Machine-learning estimates, not calculations

At the ML-predicted r²SCAN+rVV10 level, WO3(010) covered by Ce(111) (remark: this method failed a lab check: a work of adhesion's change between two substrates) shows an ideal work of separation of 3.06 J m⁻².

At the ML-predicted r²SCAN+rVV10 level, cubic BaO(100) covered by tetragonal Zr3Te(100) (remark: this method failed a lab check: work of separation) shows an ideal work of separation of 1.54 J m⁻².

At the ML-predicted r²SCAN+rVV10 level, ferroelectric orthorhombic HfO2(100) covered by tetragonal RbAlF4(001) shows an ideal work of separation of 0.17 J m⁻².

According to ML-predicted r²SCAN+rVV10, trigonal MgAl2C2(0001) covered by rhombohedral double perovskite Ba2BiSbO6(10-11) has an ideal work of separation of 0.83 J m⁻².